Q: What does ML-r2SCAN give for Pt3Y2Ca2 (space group R-3m)?
A: The plasma energy is 3.60 eV.

Q: What does ML-r2SCAN+rVV10 give for the aluminum(100)–1L-SnS interface?
A: The ideal work of separation (unrelaxed) is 0.50 J/m^2.